Estimates, from a fitted model

For each compound: ML-estimated Debye temperature θ_D [K]; ML-estimated thermal conductivity [W/(m K)]
TaSe₁.₆S₀.₄ | 201 6.2
As12CeCo4 | 405 5.4
CrLiSe₂ | 286 1.75
La₉ZrSi₂Ni₁₂Ge₁₂ | 312 8.5
EuZr₄PtN₄O₅ | 451 4.34
Ca₂MgP₂ | 415 2.96
LaSn₁₂Ru₄ | 258 2.83
K₄In₄Sb₇ | 167 1.30
FeMn | 448 28.2
OGeAu | 205 2.30
Y₂Ga₃C₂ | 417 17.0
Cs₆GaP₃ | 130 0.53
Dy₂Si₅Ru₃ | 399 6.2
HfNb | 164 18.3
NiRuP | 393 13.0
BaGa5 | 288 20.8
Mg₂Co₂Ni(SeO)₂ | 278 4.48
strontium magnesium tantalate | 453 2.98
KVGaP₂HO₉ (P1̄) | 444 2.41
NbBPd₂ | 307 15.9
Lu0.53Eu0.47Pd3P (Pnma) | 217 6.8
HoMgRh₄ | 297 18.9
Tb2GeAs4Se7S3 | 215 0.71
CoGeSe₃ | 211 3.72
YGa₁.₈₁Al₀.₁₉ | 336 16.6
Sr2CuTe0.52S0.48O6 | 383 2.21
Lu₄Pd₄Ge₃ | 251 10.3
Sr₂AlGaAg₂As₄ | 255 1.33
EuMn₄Co₃O₁₂ | 537 3.92
La₂Pd₇ | 275 56
As₅P₃H₁₀I₄N₃O₂ | 179 1.35
IrGaBi₂ | 157 6.1